Estimated by a model fitted to DFT

| Formula | Theory | Remark | Result |
|---|---|---|---|
| cubic CdS(100) deposited on cubic SrF2(110) | surrogate r2SCAN+rVV10 | - | separation work 0.68 J/m2 |
| Cr(110) on RhSi(001) (FeSi structure) | surrogate r2SCAN+rVV10 | this method has passed no lab check, and failed one on pairs that react | ideal work of separation (W_sep) 3.84 J/m2 |
| cubic AcH2(111) deposited on hexagonal Tb(10-10) | surrogate r2SCAN+rVV10 | - | separation work 1.43 J/m2 |
| Im-3m Nb(100) on F-43m Li2AgSb(100) | surrogate r2SCAN+rVV10 | this method failed a lab check: work of separation | separation work 2.07 J/m2 |
| monoclinic La2Si2O7(001) deposited on orthorhombic CaCl2(110) | surrogate r2SCAN+rVV10 | - | separation work 1.07 J/m2 |
| B1 ErAs(100) deposited on cubic ErSb(100) | surrogate r2SCAN+rVV10 | - | separation work 0.92 J/m2 |
| cubic SiC2N4(110) deposited on tetragonal AlGaAs2(100) [zincblende (110)] | surrogate r2SCAN+rVV10 | - | separation work 0.9 J/m2 |
| face-centered cubic Pd(111) deposited on cubic ZrRu(111) | surrogate r2SCAN+rVV10 | - | separation work 4.35 J/m2 |
| cubic Nb3Pt(110) deposited on ReO3-type ScF3(110) | surrogate r2SCAN+rVV10 | this method failed a lab check: work of separation | separation work 1.23 J/m2 |
| Cu(001)/rhenium trioxide-structured ReO3(110) interface | surrogate r2SCAN+rVV10 | this method has passed no lab check, and failed one on pairs that react | ideal work of separation (W_sep) 1.06 J/m2 |
| orthorhombic PdSe2(001) deposited on cubic ZnSe(110) | surrogate r2SCAN+rVV10 | - | separation work 0.3 J/m2 |
| hexagonal ZrB2(10-11) deposited on monoclinic MgWO4(010) | surrogate r2SCAN+rVV10 | this method failed a lab check: work of separation | separation work 0.99 J/m2 |
| Fe(110)/rhombohedral perovskite-structured LaAlO3(10−14) interface | surrogate r2SCAN+rVV10 | this method failed a lab check: a work of adhesion's change between two substrates | ideal work of separation (W_sep) 1.5 J/m2 |
| Cmcm TiSi2(010) on Fm-3m RbCl(100) | surrogate r2SCAN+rVV10 | this method failed a lab check: work of separation | separation work 0.31 J/m2 |
| monoclinic TiS3(001) deposited on cubic VFeSb(110) | surrogate r2SCAN+rVV10 | - | separation work 2.09 J/m2 |
| cubic AuZn(111) deposited on hexagonal CuS(0001) | surrogate r2SCAN+rVV10 | - | separation work 1.52 J/m2 |
| face-centered cubic Pd(110) deposited on cubic ZrRu(110) | surrogate r2SCAN+rVV10 | - | separation work 4.37 J/m2 |
| rhombohedral Ti5Al2C3(0001) deposited on orthorhombic AlGaN2(010) [wurtzite (10-10)] | surrogate r2SCAN+rVV10 | this method failed a lab check: work of separation | separation work 4.03 J/m2 |
| cubic RhSi(100) deposited on orthorhombic Ca2Ge(100) | surrogate r2SCAN+rVV10 | this method failed a lab check: work of separation | separation work 1.83 J/m2 |
| Pm-3m LaPd3(111) on R-3m PdCoO2(01-12) | surrogate r2SCAN+rVV10 | - | separation work 2.17 J/m2 |
| cubic Fe(110) deposited on hexagonal AgCoO2(0001) | surrogate r2SCAN+rVV10 | this method failed a lab check: work of separation | separation work 2.54 J/m2 |
| Au(001)/FeB-structured HfSi(210) interface | surrogate r2SCAN+rVV10 | this method has passed no lab check, and failed one on pairs that react | ideal work of separation (W_sep) 2.75 J/m2 |
| K(110)/β-YF3-structured YF3(010) interface | surrogate r2SCAN+rVV10 | this method failed a lab check: a work of adhesion's change between two substrates | ideal work of separation (W_sep) 0.4 J/m2 |
| tetragonal BaTe3(001) deposited on polar orthorhombic ZrO2(100) | surrogate r2SCAN+rVV10 | - | separation work 0.47 J/m2 |
| tetragonal FePt(101) deposited on cubic K2O(110) | surrogate r2SCAN+rVV10 | this method failed a lab check: work of separation | separation work 0.78 J/m2 |
| Fm-3m Au(100) on Fm-3m SnTe(110) | surrogate r2SCAN+rVV10 | this method failed a lab check: work of separation | separation work 1.24 J/m2 |
| tetragonal TiGa3(112) deposited on tetragonal Hf5Te4(100) | surrogate r2SCAN+rVV10 | - | separation work 1.13 J/m2 |
| tetragonal YSi2(001) deposited on tetragonal PbClF(001) | surrogate r2SCAN+rVV10 | this method failed a lab check: work of separation | separation work 0.61 J/m2 |
| chalcopyrite CuAlTe2(110) deposited on tetragonal CdSnAs2(110) | surrogate r2SCAN+rVV10 | - | separation work 1.18 J/m2 |
| hexagonal AlN(11-20) deposited on orthorhombic Ca2SiO4(010) | surrogate r2SCAN+rVV10 | - | separation work 1.64 J/m2 |
| Cmcm ScGe2(010) on Fm-3m Ir2P(110) | surrogate r2SCAN+rVV10 | - | separation work 3.67 J/m2 |
| cubic ZrN(100) deposited on monoclinic La2SiO5(100) | surrogate r2SCAN+rVV10 | this method failed a lab check: work of separation | separation work 1.59 J/m2 |